Output of a DFT surrogate for known or invented materials

ML-HSE06 with spin–orbit coupling run on AlAs₀.₆₈₇₅P₀.₃₁₂₅/In₀.₅Ga₀.₅P heterostructure (substrate: Al₀.₅₆₂₅Ga₀.₄₃₇₅As(001)) (remark: this method failed a lab check) finished: hole barrier from the first layer into the second = -0.18 eV
ML-r2SCAN+rVV10 run on Na₂PbSe₃ (space group P2₁/c) finished: bulk modulus = 27.0 GPa
ML-DFT (r2SCAN) run on Cs₄SrCa₂F₁₀ (space group P2₁2₁2₁) finished: hole mass = 21.2 m_e
ML-r2SCAN+rVV10 run on TlPd₂S₃(101̄1) surface (space group P3̄m1) finished: surface energy = 0.55 J/m2
ML-DFT (r2SCAN) run on K₂TlCr₂BS₂O₁₆ (space group P1̄) finished: static permittivity = 7.2
ML-DFT (r2SCAN) run on KLi₆SbO₆ (space group R3̄m) finished: static permittivity = 8.5
ML-DFT (r2SCAN) run on MoN on AlGaAs2(001) finished: interface energy = -2.70 J/m²
ML-DFT (r2SCAN) run on Ti3Al (space group P63/mmc), Al and Ti on each other's sites, charge: 0 finished: energy to exchange two nearby atoms = 1.04 eV